Estimated by a model fitted to DFT

Zr3Al3C5(0001)/Hf(0001) by ML-predicted r2SCAN+rVV10 → work of separation 4.29 J/m²
I4/mmm In(001) on P63/m PrBr3(10-10) by ML-predicted r2SCAN+rVV10 (remark: this method failed a lab check: work of separation) → work of separation 0.21 J/m²
IrO2(110)/Y2C(0001) by ML-predicted r2SCAN+rVV10 → work of separation 5.33 J/m²
Pd16S7(110)/CoSi(110) by ML-predicted r2SCAN+rVV10 → work of separation 3.35 J/m²
SrSnO3(001)/AlInP2(112) [zincblende (110)] by ML-predicted r2SCAN+rVV10 → work of separation 1.77 J/m²
Fm-3m NbN(100) on I4/mcm Fe2B(001) by ML-predicted r2SCAN+rVV10 → work of separation 2.92 J/m²
SrRuO3(010)/Rh(110) by ML-predicted r2SCAN+rVV10 → work of separation 3.19 J/m²
Ti2Se(110)/Pt5Se4(001) by ML-predicted r2SCAN+rVV10 → work of separation 3.06 J/m²
interface between RuAl(110) and NbB(010) by ML-predicted r2SCAN+rVV10 (remark: this method has passed no lab check, and failed one on pairs that react) → work of separation 4.52 J/m²
PdGe(011)/MgGeP2(100) by ML-predicted r2SCAN+rVV10 (remark: this method failed a lab check: work of separation) → work of separation 1.34 J/m²
Im-3m V(110) on Pm-3n Mo3Ga(110) by ML-predicted r2SCAN+rVV10 → work of separation 5.39 J/m²
P3112 V6C5(0001) on P42/mnm TaO2(100) by ML-predicted r2SCAN+rVV10 → work of separation 3.72 J/m²
interface between Be(0001) and WO3(010) by ML-predicted r2SCAN+rVV10 (remark: this method failed a lab check: a work of adhesion's change between two substrates) → work of separation 1.58 J/m²
ErMg(111)/CdTe(111)A by ML-predicted r2SCAN+rVV10 (remark: this method failed a lab check: work of separation) → work of separation 1.96 J/m²
TaO2(110)/Ag(100) by ML-predicted r2SCAN+rVV10 → work of separation 1.08 J/m²
Au(110)/LuNbO4(110) by ML-predicted r2SCAN+rVV10 (remark: this method failed a lab check: work of separation) → work of separation 0.85 J/m²
Fm-3m Co2MnSn(110) on Pnma AlO2H(100) by ML-predicted r2SCAN+rVV10 (remark: this method failed a lab check: work of separation) → work of separation 0.69 J/m²
Nb3Ge(100)/SrSn2As2(0001) by ML-predicted r2SCAN+rVV10 → work of separation 2.1 J/m²
Cu(110)/TiSi2(010) [Cmcm] by ML-predicted r2SCAN+rVV10 → work of separation 3.67 J/m²
Ca(001) on HfSi2(111) (C49 structure) by ML-predicted r2SCAN+rVV10 (remark: this method has passed no lab check, and failed one on pairs that react) → work of separation 2.3 J/m²
Co2AlSi2(01-11)/YZn(100) by ML-predicted r2SCAN+rVV10 → work of separation 2.92 J/m²
TaSb2(10-1)/VRh3(111) by ML-predicted r2SCAN+rVV10 → work of separation 2.41 J/m²
WN(10-10)/NdZn(100) by ML-predicted r2SCAN+rVV10 → work of separation 2.8 J/m²
LaRu2(111)/GdGaO3(110) by ML-predicted r2SCAN+rVV10 (remark: this method failed a lab check: work of separation) → work of separation 2.49 J/m²